Surrogate-model predictions

Pm-3m ScPt3(110) on top of P6_3/mmc Mg(10-11) was studied in estimated r2SCAN+rVV10, where its work of separation equals 3.9 J m⁻².
Pm-3m PrMg(100) on top of R-3m PtCoO2(01-12) was studied in estimated r2SCAN+rVV10, where its work of separation equals 3.57 J m⁻².
Within estimated r2SCAN+rVV10, P6_3/mmc Nb2GaC(0001) on top of R-3m AgScO2(01-12) (remark: this method failed a lab check: work of separation) is found to have a work of separation of 2.75 J m⁻².
P42/mnm TaO2(100) on Pnma PtSi(100) was studied in estimated r2SCAN+rVV10, where its work of separation equals 1.48 J m⁻².
Within estimated r2SCAN+rVV10, P4/mmm MnPt(001) on top of Fm-3m ThGe(100) is found to have a work of separation of 2.99 J m⁻².
Pm-3m LuMg(100) on P4/nmm ZrSiS(001) was studied in estimated r2SCAN+rVV10, where its work of separation equals 2.39 J m⁻².
Within estimated r2SCAN+rVV10, Fm-3m NiSi2(111) on top of P4/mbm Ta3B2(110) is found to have a work of separation of 3.85 J m⁻².
I4/mmm TaNi2(001) on top of P6/mmm MgB2(10-11) was studied in estimated r2SCAN+rVV10, where its work of separation equals 3.77 J m⁻².
Within estimated r2SCAN+rVV10, F-43m GaSb(110) on top of Ama2 Sr2SnS4(100) is found to have a work of separation of 0.47 J m⁻².
Pm-3m TiTc(111) on top of P6_3mc CdS(0001)A was studied in estimated r2SCAN+rVV10 (remark: this method failed a lab check: work of separation), where its work of separation equals 3.04 J m⁻².
Pm-3m NiAl(110) on top of Fd-3m LaRu2(110) was studied in estimated r2SCAN+rVV10, where its work of separation equals 3.1 J m⁻².
Within estimated r2SCAN+rVV10, Cmmm Ta5B6(010) on top of Pa-3 MgSe2(110) (remark: this method failed a lab check: work of separation) is found to have a work of separation of 1.63 J m⁻².
Within estimated r2SCAN+rVV10, Fd-3m HfMo2(110) on top of P2_13 FeSi(110) (remark: this method failed a lab check: work of separation) is found to have a work of separation of 4.82 J m⁻².
Within estimated r2SCAN+rVV10, I4/m CsAgO(110) on top of Cmc2_1 Cs2Se3(010) is found to have a work of separation of 0.31 J m⁻².
Within estimated r2SCAN+rVV10, P6/mmm YB2(10-11) on P21/m NbSe3(001) is found to have a work of separation of 1.76 J m⁻².
Within estimated r2SCAN+rVV10, Cmc2_1 Si2N2O(100) on top of I4_1/amd SrCu2O2(100) is found to have a work of separation of 1.56 J m⁻².